| compound | method | remark | work of separation [J/m²] |
|---|---|---|---|
| CdZnTe₂ (100) [zincblende (110)] on Ti₂AlN (101̄0) | ML-r2SCAN+rVV10 | this method failed a lab check | 0.95 |
| TaIr₃ (100) on TeO₂ (101) | ML-r2SCAN+rVV10 | this method failed a lab check | 2.76 |
| PtSi (100) on AlF₃ (0001) | ML-r2SCAN+rVV10 | this method failed a lab check | 0.73 |
| WN (0001) on CuGaS₂ (103), lattice match 2 | ML-r2SCAN+rVV10 | this method failed a lab check | 3.19 |
| NbAu₂ (112̄0) on hexagonal YSi₂ (101̄1) | ML-r2SCAN+rVV10 | this method failed a lab check | 2.84 |
| NaCl (100) on MgSiN₂ (100) | ML-r2SCAN+rVV10 | this method failed a lab check | 0.68 |
| GeSb₂Te₄ (0001) on AlN (112̄0) | ML-r2SCAN+rVV10 | this method failed a lab check | 0.44 |
| CaO (100) on Mo₂N (001) | ML-r2SCAN+rVV10 | this method failed a lab check | 1.27 |
| ScNi₂ (111) on TaON (100) | ML-r2SCAN+rVV10 | this method failed a lab check | 2.88 |
| BiCuS₂ (001) on hexagonal MoTe₂ (0001), lattice match 2 | ML-r2SCAN+rVV10 | this method failed a lab check | 0.32 |
| F-43m YPtSb(110) on P4/mbm V3B2(100) | ML-r2SCAN+rVV10 | this method failed a lab check | 3.20 |
| cubic HfO₂ (110) on Bi₂Ru₂O₇ (111) | ML-r2SCAN+rVV10 | this method failed a lab check | 2.03 |
| Fm-3m Ir(100) on Fm-3m CdO(100) | ML-r2SCAN+rVV10 | this method failed a lab check | 1.86 |
| Nb₅N₆ (0001) on MoSe₂ (0001) | ML-r2SCAN+rVV10 | this method failed a lab check | 1.10 |
| Ni₃P (110) on Al₂TiO₅ (011) | ML-r2SCAN+rVV10 | this method failed a lab check | 0.90 |
| Ta₂Te₃ (201̄) on ZnGa₂O₄ (100) | ML-r2SCAN+rVV10 | this method failed a lab check | 0.51 |
| Fd-3m LaRu2(110) on I-42d CuInS2(101) | ML-r2SCAN+rVV10 | this method failed a lab check | 2.53 |
| ε-GaSe (0001) on trigonal GeO₂ (101̄0) | ML-r2SCAN+rVV10 | this method failed a lab check | 0.28 |
| V₃Sb (100) on PtIn₂ (111) | ML-r2SCAN+rVV10 | this method failed a lab check | 2.40 |
| Fm-3m CdF2(111) on P-3m1 ZrSe2(0001), fit 2 | ML-r2SCAN+rVV10 | this method failed a lab check | 0.35 |
| Ir (111) on As₂Te₃ (100) | ML-r2SCAN+rVV10 | this method failed a lab check | 1.98 |
| I41/amd Sn(100) on P63/mcm Y5Si3(10-10) | ML-r2SCAN+rVV10 | this method failed a lab check | 2.19 |
| Ni₂Si (100) on AlInN₂ (100) [wurtzite (11-20)] | ML-r2SCAN+rVV10 | this method failed a lab check | 2.80 |
| rhombohedral Al₂O₃ (0001) on SiGe (110) | ML-r2SCAN+rVV10 | this method failed a lab check | 0.95 |